Approximate values from a learned model for possibly hypothetical materials.

At the ML-r2SCAN level, Sc6Zn6Co4Cu5Pd2 in P4/m shows a ΔHf of -0.33 eV per atom.

At the ML-HSE06 level, CsBeVS3 in P21/m shows a ΔHf of -1.28 eV per atom.

At the ML-PBEsol level, BRu2Rh in Cmmm shows a ΔHf of -0.11 eV per atom.

According to ML-r2SCAN+rVV10, CuGaTeSe in R3m has a ΔHf of -0.36 eV per atom.